Machine-learning estimates, not calculations

compound & space group & system & theory & remark & result \\
\hline
3C-SiC & F-43m & C on Si's site next to interstitial F & ML-estimated hybrid DFT (HSE06) & shallow levels aren't counted & (+/-) charge transition level above the VBM 1.49 eV \\
monoclinic zirconia & - & zinc-niobium pair (Zn_Zr–Nb_Zr) & ML-hybrid DFT (HSE06) & shallow levels aren't counted & acceptor ionization energy (0/-) 1.03 eV \\
ordered Hf0.5Zr0.5O2 & Pc & tungsten-titanium pair (W_Zr–Ti_Zr), ordered alloy & estimated hybrid DFT (HSE06) & - & association energy (Ti_Zr⁰ + W_Zr⁺ → (Ti_Zr–W_Zr)⁺, positive means attraction) 0.15 eV \\
theta-alumina & C2/m & magnesium-bromine pair (Mg_Al–Br_O) & ML-estimated hybrid DFT (HSE06) & shallow levels aren't counted & (3+/2+) charge transition level above the VBM 0.22 eV \\
silicon & - & diffusion of interstitial tin, singly positive & ML-estimated DFT (r2SCAN) & - & migration barrier 1.14 eV \\
monoclinic HfO2 & P21/c & Al on Hf's site next to Si on O's site & ML-predicted hybrid DFT (HSE06) & - & association energy (Al_Hf⁻ + Si_O⁻ → (Al_Hf–Si_O)²⁻, positive means attraction) 0.94 eV \\
anatase titanium dioxide & - & sulfur-calcium pair (S_O–Ca_Ti) & ML-predicted hybrid DFT (HSE06) & shallow levels aren't counted & (2+/0) charge transition level above the VBM 2.27 eV \\
2H-MoS2 & P63/mmc & Br on S's site next to Mn on Mo's site & estimated hybrid DFT (HSE06) & - & association energy (Br_S⁺ + Mn_Mo⁰ → (Br_S–Mn_Mo)⁺, positive means attraction) 0.1 eV \\
aluminum arsenide & - & diffusion of interstitial bismuth, singly positive & ML-estimated DFT (r2SCAN) & - & migration barrier 1.09 eV \\
zincblende Si0.5Ge0.5 & F-43m & lithium-arsenic pair (Li_i–As_Si), ordered alloy & surrogate hybrid DFT (HSE06) & shallow levels aren't counted & (2+/0) charge transition level below the CBM 0.26 eV \\
Si2N2O & Cmc21 & As on O's site next to Ti on Si's site & ML-estimated hybrid DFT (HSE06) & - & association energy (As_O⁻ + Ti_Si²⁻ → (As_O–Ti_Si)³⁻, positive means attraction) -0.7 eV \\
ordered crystalline IGZO & - & diffusion of interstitial lutetium, triply positive & estimated DFT (r2SCAN) & - & migration barrier 1.56 eV \\
gallium nitride & - & oxygen-copper pair (O_i–Cu_Ga) & surrogate hybrid DFT (HSE06) & - & association energy (Cu_Ga⁰ + O_i⁺ → (Cu_Ga–O_i)⁺, positive means attraction) 0.95 eV \\
zinc telluride & - & diffusion of zinc-site iron via zinc vacancies, net charge 0 & ML-DFT (r2SCAN) & - & migration barrier 1.36 eV \\
A-type lanthanum oxide & - & fluorine-calcium pair (F_i–Ca_La) & ML-hybrid DFT (HSE06) & - & association energy (E_F at the CBM, positive means attraction) 0.12 eV \\
tetragonal rutile tin dioxide & - & tellurium-calcium pair (Te_O–Ca_Sn) & ML-hybrid DFT (HSE06) & - & association energy (Ca_Sn⁻ + Te_O⁰ → (Ca_Sn–Te_O)⁻, positive means attraction) 1.65 eV \\
aluminum nitride & - & vacancy-iodine pair (V_N–I_N) & ML-predicted hybrid DFT (HSE06) & - & association energy (E_F at midgap, positive means attraction) -0.22 eV \\
zinc oxide & - & fluorine-chlorine pair (F_i–Cl_O) & ML-hybrid DFT (HSE06) & - & association energy (E_F at the VBM, positive means attraction) -0.06 eV \\
monoclinic gallium oxide & - & lithium-fluorine pair (Li_i–F_i) & ML-hybrid DFT (HSE06) & - & association energy (F_i⁺ + Li_i⁺ → (F_i–Li_i)²⁺, positive means attraction) 0 eV \\
quartz (silica) & P3221 & selenium-gallium pair (Se_O–Ga_Si) & estimated hybrid DFT (HSE06) & shallow levels aren't counted & acceptor ionization energy (0/-) 3.17 eV \\
indium phosphide & - & vacancy-gallium pair (V_In–Ga_In) & ML-estimated hybrid DFT (HSE06) & - & association energy (Ga_In⁰ + V_In³⁻ → (Ga_In–V_In)³⁻, positive means attraction) -0.02 eV \\
ZnSe & F-43m & Hf migration by the vacancy mechanism, zinc-blende, on Zn's site, paired with a vacancy of Zn, charge -2 & ML-estimated hybrid DFT (HSE06) & - & migration barrier 1.7 eV \\
cadmium telluride & - & diffusion of interstitial tantalum, triply positive & ML-estimated DFT (r2SCAN) & - & migration barrier 1.09 eV \\
zinc-blende GaAs & F-43m & Se on As's site next to interstitial Na & ML-estimated hybrid DFT (HSE06) & shallow levels aren't counted & (2+/0) charge transition level above the VBM 1.18 eV \\
bixbyite indium oxide & Ia-3 & cobalt-tin pair (Co_i–Sn_In) & ML-estimated hybrid DFT (HSE06) & - & association energy (neutral defects, positive means attraction) -0.43 eV \\
carbon & Fd-3m & nitrogen-magnesium pair (N_i–Mg_C) & ML-predicted hybrid DFT (HSE06) & - & association energy (Mg_C⁰ + N_i⁰ → (Mg_C–N_i)⁰, positive means attraction) 4.26 eV \\
zircon-type hafnium silicate & - & diffusion of interstitial nitrogen, singly negative & ML-predicted DFT (r2SCAN) & - & migration barrier 1.27 eV \\